A fitted model's guesses for real and hypothetical materials (not calculations).

formula & theory & remark & Young's modulus [GPa] \\
\hline
amorphous Si78Al14B8 oxynitride with 38% N & ML-r2SCAN+rVV10 & a learned potential made the glass & 133 \\
amorphous Ge$_{0.9}$Ta$_{0.1}$O$_{2.05}$ & ML-r2SCAN+rVV10 & a learned potential made the glass & 49 \\
amorphous La50Zn50 oxide & ML-r2SCAN+rVV10 & a learned potential made the glass & 78 \\
amorphous Ge$_{0.63}$Te$_{0.28}$Sn$_{0.09}$ & ML-r2SCAN+rVV10 & a learned potential made the glass & 48 \\
amorphous Y73Al12Hf10O5 oxynitride with 14% N & ML-r2SCAN+rVV10 & a learned potential made the glass & 116 \\
amorphous Ga$_{0.47}$Ge$_{0.45}$Zr$_{0.08}$O$_{1.76}$ & ML-r2SCAN+rVV10 & a learned potential made the glass & 88 \\
amorphous Ge$_{0.46}$Te$_{0.37}$Se$_{0.17}$ & ML-r2SCAN+rVV10 & a learned potential made the glass & 27 \\
amorphous B54Co46 oxide & ML-r2SCAN+rVV10 & a learned potential made the glass & 64 \\
amorphous Te$_{0.49}$Sn$_{0.26}$Ge$_{0.25}$ & ML-r2SCAN+rVV10 & a learned potential made the glass & 28 \\
amorphous Zr$_{0.45}$Bi$_{0.43}$Hf$_{0.06}$Ta$_{0.06}$O$_{1.81}$ & ML-r2SCAN+rVV10 & a learned potential made the glass & 83 \\
amorphous silicon boron aluminum oxynitride (Si$_{0.85}$B$_{0.08}$Al$_{0.07}$O$_{1.023}$N$_{0.601}$) & ML-r2SCAN+rVV10 & a learned potential made the glass & 126 \\
amorphous H$_{0.44}$C$_{0.42}$Ag$_{0.1}$O$_{0.04}$ (density 1.902 g/cm³) & ML-r2SCAN+rVV10 & a learned potential made the glass & 90 \\
amorphous Se$_{0.4}$Ge$_{0.31}$Ga$_{0.23}$Te$_{0.06}$ & ML-r2SCAN+rVV10 & a learned potential made the glass & 43 \\
amorphous Te$_{0.52}$Se$_{0.34}$Ge$_{0.09}$Sb$_{0.05}$ & ML-r2SCAN+rVV10 & a learned potential made the glass & 18 \\
amorphous O$_{0.86}$B$_{0.1}$N$_{0.04}$ (density 2.814 g/cm³) & ML-r2SCAN+rVV10 & a learned potential made the glass & 218 \\
amorphous Te$_{0.51}$Sb$_{0.41}$Ge$_{0.08}$ & ML-r2SCAN+rVV10 & a learned potential made the glass & 22 \\
amorphous Ni57Al22W21 & ML-r2SCAN & a learned potential made the glass; the modulus is about 15% above a fully relaxed glass's & 154 \\
amorphous Fe$_{0.5}$Co$_{0.31}$Nb$_{0.11}$B$_{0.08}$ & ML-r2SCAN & a learned potential made the glass; the modulus is about 15% above a fully relaxed glass's & 154 \\
amorphous Zn49Ge32W19 oxide & ML-r2SCAN+rVV10 & a learned potential made the glass & 64 \\
amorphous Al$_{0.42}$Lu$_{0.3}$As$_{0.24}$Sb$_{0.04}$ & ML-r2SCAN+rVV10 & a learned potential made the glass & 83 \\
amorphous Sb$_{0.57}$Se$_{0.35}$Ge$_{0.08}$ & ML-r2SCAN+rVV10 & a learned potential made the glass & 27 \\
amorphous Hf49Zr29La22 oxide & ML-r2SCAN+rVV10 & a learned potential made the glass & 125 \\
amorphous Al$_{0.73}$Pb$_{0.16}$Si$_{0.11}$O$_{1.48}$ & ML-r2SCAN+rVV10 & a learned potential made the glass & 99 \\
amorphous Hf$_{0.79}$Ba$_{0.11}$Nb$_{0.1}$O$_{1.94}$ & ML-r2SCAN+rVV10 & a learned potential made the glass & 121 \\
amorphous W77Ca23 & ML-r2SCAN & a learned potential made the glass; the modulus is about 15% above a fully relaxed glass's & 82 \\
amorphous Hf$_{0.69}$Ti$_{0.27}$Sr$_{0.04}$O$_{1.96}$ & ML-r2SCAN+rVV10 & a learned potential made the glass & 138 \\
amorphous Te$_{0.52}$Si$_{0.37}$Ge$_{0.11}$ & ML-r2SCAN+rVV10 & a learned potential made the glass & 26 \\
amorphous zirconium magnesium aluminum lead oxynitride (Zr$_{0.45}$Mg$_{0.24}$Al$_{0.18}$Pb$_{0.13}$O$_{1.278}$N$_{0.174}$) & ML-r2SCAN+rVV10 & a learned potential made the glass & 114 \\
amorphous S$_{0.76}$Se$_{0.13}$Ge$_{0.11}$ & ML-r2SCAN+rVV10 & a learned potential made the glass & 11 \\
amorphous Cu$_{0.46}$Zr$_{0.26}$Au$_{0.15}$Si$_{0.13}$ & ML-r2SCAN & a learned potential made the glass; the modulus is about 15% above a fully relaxed glass's & 103 \\
amorphous Se$_{0.52}$Ge$_{0.35}$Si$_{0.13}$ & ML-r2SCAN+rVV10 & a learned potential made the glass & 26 \\
amorphous Zn54Sn30Ge16 oxide & ML-r2SCAN+rVV10 & a learned potential made the glass & 102 \\